Approximate values: calculated results with some random noise added.

Checked the approximate r2SCAN+rVV10 work of separation for Pm-3m PrHg(110) on C2/c Y2SiO5(20-1) (remark: this method failed a lab check: work of separation) and got 1.59 J/m².
The transition level above valence band (-2/-3) obtained with approximate HSE06 hybrid DFT for Y on Al's site next to a vacancy of N in wurtzite AlN (P63mc) (remark: at or just beyond a band edge in HSE06) is 5.70 eV.
Within the approximate r2SCAN meta-GGA approximation, the migration barrier (in all three dimensions) for diffusion of interstitial S in CdTe (neutral) (remark: The final single points moved r2SCAN's barrier by +0.14 eV, so it depends on the k-points, or on which electronic state a run finds) takes the value about 0.29 eV.
Here the conduction offset (film less substrate) for the ZrO2(110) (Fm-3m)/Si2CN4(100) (Aea2) heterojunction is given by approximate r2SCAN+rVV10 with HSE06 band edges as -1.62 eV.
The electron barrier from the lower sheet into the upper obtained with approximate r2SCAN+rVV10 with HSE06 band edges for 1L-SnS/1L-WTeS is about 1.17 eV.
In this work, the transition level above valence band (+2/0) for a C dopant on an O site paired with a La dopant on an Al site in α-Al2O3 (R-3c, No. 167) (remark: the host may rearrange around C_O–La_Al(+2)) at the approximate PBE0 level is about 4.51 eV.
Approximate HSE06 hybrid DFT | V_As-mediated P_As diffusion in GaAs (+1 charge state) | top of the highest hop in which the guest moves | about 2.3 eV
We consider a W dopant on a Hf site paired with an interstitial H atom in HfZrO4 (Pc, No. 7, alloy with ordered site occupancy), for which the approximate PBE0 transition level above valence band (+1/0) is 4.05 eV.
Approximate dielectric-dependent hybrid + spin-orbit coupling | the SrGe0.5Hf0.5O3/PbTi0.5Zr0.5O3 heterojunction on SrHf0.5Ge0.5O3(001) (remark: this method failed a lab check: barrier for electrons) | electron barrier from the first layer into the second | about -2.7 eV
Estimated segregation energy (from the interior of Ge) for Zn in place of Ge or Si at the interface of Si0.5Ge0.5 on Ge(001) (1.55×10¹⁴ per cm²) (remark: the alloy is an ordered stand-in) (approximate r2SCAN meta-GGA): 0.03 eV.
Within the approximate r2SCAN meta-GGA approximation, the top of the highest hop in which the guest moves for S migration by the vacancy mechanism in LaAlO3 (R-3c, rhombohedral, on O's site, paired with a vacancy of O, charge +2) takes the value about 1.27 eV.
Method: approximate r2SCAN meta-GGA; property: upper bound on the migration barrier (within the (0 1 0) plane); structure: diffusion of interstitial Br in polar orthorhombic HfO2 (Pca21, No. 29, -1 charge state) (remark: In r2SCAN a form with the displaced host atom further from the guest, or the host further rearranged, lies up to 0.3 eV below the lowest compact form); value: 1.3 eV.
Property: binding energy (positive if they attract) (Fermi level at mid-gap); system: a Sn dopant on a Ge site paired with a Ge monovacancy in zinc-blende SiGe (alloy with ordered site occupancy) (remark: Sn_Ge–v_Ge(-1) can rearrange into a lower defect; Sn_Ge(0) can rearrange into a lower defect; v_Ge(-1) can rearrange into a lower defect); approximate HSE06 hybrid DFT value: about 0.61 eV.
The approximate HSE06 hybrid DFT number for the energy relative to the main interface site (in place of Si, in the third atomic layer of Si) of As in place of Ge or Si at the interface of Si0.75Ge0.25 on Si(001) (1.69×10¹⁴ per cm²) (remark: the alloy is an ordered stand-in) is about 0.00 eV.
Note that the approximate r2SCAN (Ansatz, on VASP's structure) segregation energy from the bulk for B substituting for Si in plane 3 (site 1, 4 Si neighbors) at the a-Ti0.50Si0.50/Si interface, wide sample 1 is about -0.83 eV.
The approximate HSE06 hybrid DFT value of the binding energy (positive if they attract) (Fermi level at mid-gap) for a Sn dopant on an In site paired with an O interstitial in bixbyite In2O3 (Ia-3, No. 206) is 0.0 eV.
The predicted hole barrier from the lower sheet into the upper for 1L-W0.75Mo0.25Te2/1L-WSeS (remark: this method failed a lab check: barrier for holes), using approximate r2SCAN+rVV10 with HSE06 band edges, is -1.0 eV.
